| formula | space group | functional | formation energy [eV/atom] |
|---|---|---|---|
| Sr4Zn9Ga8Sn2 | Amm2 | ML-r²SCAN | -0.3 |
| tin(IV) bromide | Pa-3 | ML-HSE06+D3 | -0.7 |
| CuTaB3 | Cmcm | ML-HSE | -0.4 |
| Cr3Cu2Au12F20 | Imm2 | ML-r2SCANh | -1.5 |
| Mg2AgCa3 | P4/mmm | ML-r²SCAN | -0.1 |
| Hf3Ta2ZnCo2Rh9 | P4/mmm | ML-r²SCAN | -0.7 |
| LaZr2N3 | P42/mmc | ML-r²SCAN | -1.7 |
| MgTiN2 | I41/amd | ML-r²SCAN | -1.5 |